Estimated by a model fitted to DFT

film of P63/mmc Zr3Al3C5(0001) on P63/mmc Be(0001) by ML-predicted r²SCAN+rVV10 -> work of separation W_sep 2.47 J/m2
film of Fm-3m Mg2Sn(111) on Fm-3m GeTe(111) by ML-predicted r²SCAN+rVV10 -> work of separation W_sep 0.71 J/m2
film of R-3m Cs2O(10-14) on P4/nmm BaHBr(001) by ML-predicted r²SCAN+rVV10 -> work of separation W_sep 0.24 J/m2
P4/mmm PdHg(110) on Pmn21 Cu3PSe4(010) by ML-predicted r²SCAN+rVV10 (remark: this method failed a lab check: work of separation) -> work of separation W_sep 0.95 J/m2
film of P-6m2 WN(10-10) on Pm-3m SrTiO3(100) by ML-predicted r²SCAN+rVV10 (remark: this method failed a lab check: work of separation) -> work of separation W_sep 1.25 J/m2
Ni(001) on Sn-ended CaSnO3(010) (orthorhombic perovskite structure) by ML-predicted r²SCAN+rVV10 (remark: this method failed a lab check: a work of adhesion's change between two substrates) -> work of separation W_sep 2.36 J/m2
film of I-42d CaGeN2(100) on Fd-3m C(111) by ML-predicted r²SCAN+rVV10 -> work of separation W_sep 4.14 J/m2
film of Pm-3m LaMg(100) on P-4m2 Ga2AsP(001) [zincblende (100)] by ML-predicted r²SCAN+rVV10 (remark: this method failed a lab check: work of separation) -> work of separation W_sep 2.53 J/m2
Pt(111)/ζ-Fe2N-structured W2C(111) interface by ML-predicted r²SCAN+rVV10 (remark: this method has passed no lab check, and failed one on pairs that react) -> work of separation W_sep 4.32 J/m2
film of I4/mmm Mn2Au(001) on Fd-3m YPt2(100) by ML-predicted r²SCAN+rVV10 -> work of separation W_sep 3.42 J/m2
film of Fd-3m Ge(110) on R-3m SrCN2(11-20) by ML-predicted r²SCAN+rVV10 -> work of separation W_sep 0.94 J/m2
Ca(001) on Sr-ended SrVO3(001) (cubic perovskite structure) by ML-predicted r²SCAN+rVV10 (remark: this method has passed no lab check, and failed one on pairs that react) -> work of separation W_sep 0.85 J/m2